Approximate values: calculated results with some random noise added.

Based on approximate r²SCAN, the lowest energy found relative to the nearest pair (charge -1, 4.73 Å apart) for a missing Sr atom neighboring a F-for-O substitution in antiferrodistortive SrTiO3 (remark: sensitive to the host's soft mode; the perfect host can distort, which the reference lacks) is estimated at -0.2 eV.
For a Ta-for-Hf substitution neighboring a C-for-O substitution in o-HfO2 (Pca21), we find the approximate r²SCAN lowest energy found relative to the nearest pair (charge -1, 4.0 Å apart) to be 0.69 eV.
This section concerns a Zr-for-Al substitution neighboring a Cl-for-O substitution in sapphire (Al2O3), whose lowest energy found relative to the nearest pair (charge +2, 3.56 Å apart) in approximate r²SCAN is about 0.0 eV.
Modelling Cl on O's site next to Zr on Al's site in alpha-Al2O3 (R-3c) with approximate r²SCAN, one finds that the lowest energy found relative to the nearest pair (charge +2, 3.56 Å apart) is about 0.15 eV.
Going by approximate r²SCAN, the lowest energy found relative to the nearest pair (charge -2, 4.0 Å apart) for a N-for-O substitution neighboring a La-for-Hf substitution in orthorhombic HfO2 (Pca21) should be -0.08 eV.
The approximate r²SCAN result for the lowest energy found relative to the nearest pair (charge 0, 4.41 Å apart) of F on O's site next to N on O's site in β-Ga2O3 (C2/m) is 0.44 eV.
Approximate r²SCAN | a N-for-O substitution neighboring a Mg-for-Al substitution in α-Al2O3 (remark: Mg_Al–N_O(-2) is lower with its parts further apart) | lowest energy found relative to the nearest pair (charge -2, 3.43 Å apart) | about -0.6 eV
Approximate r²SCAN predicts the lowest energy found relative to the nearest pair (charge +1, 4.26 Å apart) for a missing O atom neighboring a Ga-for-Sn substitution in tetragonal rutile SnO2 to be 0.70 eV.
Going by approximate r²SCAN, the lowest energy found relative to the nearest pair (charge +2, 3.35 Å apart) for a missing O atom neighboring a Si-for-Ge substitution in rutile GeO2 (P42/mnm) should be about 0.47 eV.
With exchange and correlation described by approximate r²SCAN, the lowest energy found relative to the nearest pair (charge -3, 4.23 Å apart) for C on O's site next to La on Zr's site in HfZrO4 (Pc, an ordered alloy) is about -0.5 eV.
The entry for a missing Ga atom neighboring a S-for-N substitution in GaN (remark: S_N–v_Ga can rearrange into a lower defect) records the approximate r²SCAN lowest energy found relative to the nearest pair (charge -2, 3.74 Å apart) as about 2.08 eV.
The approximate r²SCAN prediction for the lowest energy found relative to the nearest pair (charge +2, 5.31 Å apart) of Zr on Y's site next to Zr on Y's site in cubic Y2O3 (Ia-3) is about 0.02 eV.
Approximate r²SCAN predicts the lowest energy found relative to the nearest pair (charge -1, 4.5 Å apart) for a Zn-for-Ga substitution neighboring an Al-for-Ga substitution in GaN to be about 0.13 eV.
Modelling a missing O atom neighboring an Y-for-Zr substitution in monoclinic ZrO2 with approximate r²SCAN, one finds that the lowest energy found relative to the nearest pair (charge +1, 4.91 Å apart) is about 0.4 eV.
According to approximate r²SCAN, the lowest energy found relative to the nearest pair (charge -1, 3.79 Å apart) for a missing Zn atom neighboring a F-for-O substitution in ZnO equals about 0.89 eV.
The approximate r²SCAN data give the lowest energy found relative to the nearest pair (charge -4, 4.21 Å apart) for a vacancy of Mg next to a vacancy of Mg in MgO (Fm-3m) (remark: v_Mg–v_Mg(-4) may not be converged) as -0.3 eV.
